Neural-network predictions for real and hypothetical materials.

ML-r2SCAN+rVV10 gives the Sr(111)/BeO(10−10) interface (remark: this method failed a lab check) a work of separation of 0.56 J/m². ML-r2SCAN+rVV10 gives Pt(001) on Ti-ended Ti2AlC(0001) (211 MAX structure) (remark: this method failed a lab check) a work of separation of 6.45 J/m². ML-r2SCAN+rVV10 gives Rh(111) on Pd2Si(11−21) (Fe2P structure) (remark: this method failed a lab check) a work of separation of 4.00 J/m². ML-r2SCAN+rVV10 gives the Ni(111)/WO2(111) interface (remark: this method failed a lab check) a work of separation of 2.20 J/m². ML-r2SCAN+rVV10 predicts that Mg(0001) on Li2O(110) (antifluorite structure) (remark: this method failed a lab check) has a work of separation of 0.80 J/m². ML-r2SCAN+rVV10 gives the Bi(0001)/HfSi2(101) interface (remark: this method failed a lab check) a work of separation of 0.80 J/m². ML-r2SCAN+rVV10 predicts that the AgMg(110)/CaZrO3(001) interface (remark: this method failed a lab check) has a work of separation of 1.15 J/m². ML-r2SCAN+rVV10 gives the Ag(001)/BaWO4(001) interface (remark: this method failed a lab check) a work of separation of 0.49 J/m². ML-r2SCAN+rVV10 predicts that the Ti(0001)/CeO2(111) interface (remark: this method failed a lab check) has a work of separation of 3.54 J/m². ML-r2SCAN+rVV10 gives the Na(110)/Mo-terminated SrMoO3(001) interface (remark: this method failed a lab check) a work of separation of 1.26 J/m². ML-r2SCAN+rVV10 gives the Al3Sc(111)/CaO(110) interface (remark: this method failed a lab check) a work of separation of 1.63 J/m². ML-r2SCAN+rVV10 predicts that the Cu3Au(111)/LiYF4(112) interface (remark: this method failed a lab check) has a work of separation of 0.44 J/m².